Learned estimates of DFT results for possibly hypothetical materials (not simulated directly):

1. amorphous Sc60La40 oxide: ML-r²SCAN+rVV10 (remark: a learned potential made the glass) Young's modulus 107 GPa
2. Si–Te–O–N glass (24.7 at.% Si, 12.1 at.% Te, 42.3 at.% O and 20.9 at.% N): ML-r²SCAN+rVV10 (remark: a learned potential made the glass) Young's modulus 86 GPa
3. Hf–Lu–O–N glass (29.3 at.% Hf, 9.8 at.% Lu, 35.9 at.% O and 25 at.% N): ML-r²SCAN+rVV10 (remark: a learned potential made the glass) Young's modulus 151 GPa
4. amorphous Sc44Al32La24 oxide: ML-r²SCAN+rVV10 (remark: a learned potential made the glass) Young's modulus 115 GPa
5. Nb₂₄.₉Y₃.₃Al₁.₈O₇₀ glass: ML-r²SCAN+rVV10 (remark: a learned potential made the glass) Young's modulus 72 GPa
6. amorphous Y70Al30 oxide: ML-r²SCAN+rVV10 (remark: a learned potential made the glass) Young's modulus 116 GPa
7. AgPS glass (atomic ratio Ag:P:S = 22:4:74): ML-r²SCAN+rVV10 (remark: a learned potential made the glass) Young's modulus 23.9 GPa
8. In₃₀.₈Sn₅Si₂.₇O₆₁.₅ glass: ML-r²SCAN+rVV10 (remark: a learned potential made the glass) Young's modulus 108 GPa
9. Si₃₀.₅Na₄.₂₆Zr₀.₇₁O₆₄.₅₄ glass: ML-r²SCAN+rVV10 (remark: a learned potential made the glass) Young's modulus 63 GPa
10. amorphous 38.9P₂O₅-61.1ZrO₂ (mol%): ML-r²SCAN+rVV10 (remark: a learned potential made the glass) Young's modulus 71 GPa
11. CoFeB glass (atomic ratio Co:Fe:B = 49:29:22): ML-r²SCAN (remark: a learned potential made the glass; the modulus is about 15% above a fully relaxed glass's) Young's modulus 184 GPa
12. InSbSe glass (atomic ratio In:Sb:Se = 20:41:39): ML-r²SCAN+rVV10 (remark: a learned potential made the glass) Young's modulus 30.8 GPa
13. Zr₂₅.₈Y₉.₁O₆₅.₂ glass: ML-r²SCAN+rVV10 (remark: a learned potential made the glass) Young's modulus 134 GPa
14. amorphous Co46B29Sc25: ML-r²SCAN (remark: a learned potential made the glass; the modulus is about 15% above a fully relaxed glass's) Young's modulus 148 GPa
15. amorphous Ta91Al9 oxide: ML-r²SCAN+rVV10 (remark: a learned potential made the glass) Young's modulus 91 GPa
16. amorphous Ti11Se89: ML-r²SCAN+rVV10 (remark: a learned potential made the glass) Young's modulus 14.8 GPa